# Estimates from a network trained on simulations

The Pd_Sr + Sr_Pd antisite pair in tetragonal SrPd₂P₂ in I4/mmm (charge: 0) was studied in ML-r2SCAN meta-GGA, where its energy required to interchange two atoms on nearby lattice sites equals 4.17 eV.
Within ML-r2SCAN meta-GGA, the Mg_Hf + Hf_Mg antisite pair in tetragonal Mg₂HfIr₅B₂ in P4/mbm (charge: 0) is found to have an energy required to interchange two atoms on nearby lattice sites of 0.31 eV.
Within ML-r2SCAN meta-GGA, Mo and Zn on each other's sites in Zn3MoN4 in Pmn21 (charge: 0) is found to have an energy required to interchange two atoms on nearby lattice sites of 4.28 eV.
The Mg_Fe + Fe_Mg antisite pair in tetragonal MgFe₂NiC in P4/mmm (charge: 0) was studied in ML-r2SCAN meta-GGA, where its energy required to interchange two atoms on nearby lattice sites equals 1.14 eV.
Au and Sn on each other's sites in AuRuSn4 in I4/mcm (charge: 0) was studied in ML-r2SCAN meta-GGA, where its energy required to interchange two atoms on nearby lattice sites equals 1.07 eV.
Within ML-r2SCAN meta-GGA, V/W site exchange in tetragonal VWO₄ in P4̄2₁m (charge: 0) is found to have an energy required to interchange two atoms on nearby lattice sites of 0.54 eV.
Within ML-r2SCAN meta-GGA, the As_In + In_As antisite pair in rhombohedral In₂AsSe in R3̄m (charge: 0) is found to have an energy required to interchange two atoms on nearby lattice sites of 1.74 eV.
The O_Nb + Nb_O antisite pair in tetragonal NbCu₄Ru₂O₁₀ in P4/mmm (charge: 0) was studied in ML-r2SCAN+U, where its energy required to interchange two atoms on nearby lattice sites equals 7.49 eV.
Within ML-r2SCAN meta-GGA, the Fe_Si + Si_Fe antisite pair in hexagonal Fe₂Si₃ in P6₃/mmc (charge: 0) is found to have an energy required to interchange two atoms on nearby lattice sites of 2.37 eV.
Within ML-r2SCAN meta-GGA, the Sr_Ga + Ga_Sr antisite pair in orthorhombic SrGa₂O₄ (strontium gallate) in Pna2₁ (charge: 0) is found to have an energy required to interchange two atoms on nearby lattice sites of 3.07 eV.
The Mg_Ni + Ni_Mg antisite pair in cubic MgNi₇O₁₂ in Im3̄ (charge: 0) was studied in ML-r2SCAN+U, where its energy required to interchange two atoms on nearby lattice sites equals 0.44 eV.
The Sb_Ru + Ru_Sb antisite pair in orthorhombic Ru₂InSb₅ in Pmn2₁ (charge: 0) was studied in ML-r2SCAN meta-GGA, where its energy required to interchange two atoms on nearby lattice sites equals 3.64 eV.
The Al_Te + Te_Al antisite pair in chalcopyrite lithium aluminum telluride (charge: 0) was studied in ML-r2SCAN meta-GGA, where its energy required to interchange two atoms on nearby lattice sites equals 5.28 eV.
Within ML-r2SCAN meta-GGA, the Ga_Pd + Pd_Ga antisite pair in orthorhombic Pd₅Ga₃ in Pbam (charge: 0) is found to have an energy required to interchange two atoms on nearby lattice sites of 1.24 eV.
Ru and Ca on each other's sites in CaCu3Mn2Ru2O12 in Pn-3 (charge: 0) was studied in ML-r2SCAN meta-GGA, where its energy required to interchange two atoms on nearby lattice sites equals 4.00 eV.
The In_Ni + Ni_In antisite pair in orthorhombic GdNi₂In in Pmma (charge: 0) was studied in ML-r2SCAN meta-GGA, where its energy required to interchange two atoms on nearby lattice sites equals 1.39 eV.
The C_N + N_C antisite pair in trigonal Zr₂(CN₂)N₂ in P3̄m1 (charge: 0) was studied in ML-r2SCAN meta-GGA, where its energy required to interchange two atoms on nearby lattice sites equals 2.71 eV.
Within ML-r2SCAN meta-GGA, the Ag_C + C_Ag antisite pair in tetragonal Mo₆AgC in P4/nmm (charge: 0) is found to have an energy required to interchange two atoms on nearby lattice sites of 2.11 eV.
Within ML-r2SCAN meta-GGA, the Pt_Si + Si_Pt antisite pair in orthorhombic Cr₄PtSi₇ in I2₁2₁2₁ (charge: 0) is found to have an energy required to interchange two atoms on nearby lattice sites of 1.57 eV.
Within ML-r2SCAN meta-GGA, In and Ge on each other's sites in ZnIn2GeP4 in I-42m (charge: 0) is found to have an energy required to interchange two atoms on nearby lattice sites of 0.34 eV.
V and Au on each other's sites in V2Ru3Au in P4/mmm (charge: 0) was studied in ML-r2SCAN meta-GGA, where its energy required to interchange two atoms on nearby lattice sites equals 0.41 eV.
Within ML-r2SCAN meta-GGA, the Mg_Sc + Sc_Mg antisite pair in tetragonal La₂ScMgO in P4/mmm (charge: 0) is found to have an energy required to interchange two atoms on nearby lattice sites of 0.77 eV.
Within ML-r2SCAN meta-GGA, Mg and Si on each other's sites in MgAl4SiAs6 in I-42d (charge: 0) is found to have an energy required to interchange two atoms on nearby lattice sites of 1.09 eV.
Within ML-r2SCAN meta-GGA, the Co_Si + Si_Co antisite pair in orthorhombic CoSi₂ (cobalt disilicide) in Cmce (charge: 0) is found to have an energy required to interchange two atoms on nearby lattice sites of 2.94 eV.